ML estimates for known or invented materials (not simulated directly)

According to ML-r²SCAN, glassy Co62B24C8Ga6 (remark: a learned potential made the glass) has a dens. of 7.93 g/cm3.